Estimates, from a fitted model

# ML-estimated forbidden gap [eV]; ML-estimated Debye temperature [kelvin]; ML-estimated shear modulus [GPa]; ML-estimated volume per atom [Å³]; ML-estimated room-temperature thermal conductivity [W/(m K)]
Cs0.92Rb0.08LuCdTe3 = 1.77 132 11.7 36.4 0.64
Cs2Se0.6S0.4 = 3.03 116 6.1 43.4 0.63
Na2SrTa2O7 = 3.85 448 70 13.15 2.01
MgNiGe2O6 = 4.23 579 81 10.41 5.6
Cu0.68Ga0.64Ge0.175Sn0.175Se2 = 1.38 240 24.1 23.2 1.78
ZrV2S7 = 0.87 275 19.8 20.2 2.44
In0.9Al0.13As0.87P0.1 = 0.77 255 29.6 27.0 5.5
Ag2Mg3(B4O7)4 = 4.76 676 60 9.72 5.1
Se0.94S0.06 = 1.91 151 9.3 27.5 1.05
rhombohedral RbYSe2 (R-3m, No. 166) = 3.25 236 24.2 30.2 2.48
Nb0.5Si0.5N0.5O1.5 = 3.27 626 88 11.70 5.8
monoclinic KSmGeTe4 (P21, No. 4) = 1.11 144 10.0 34.9 0.67
KSr2Nb3O10 = 3.36 436 58 14.22 1.89
KBi(BrO3)4 = 3.97 220 14.3 16.09 0.96
Ag2Ge(PSe3)2 = 1.84 171 13.3 23.9 0.62
CdSiN2 = 3.15 556 92 11.79 14.3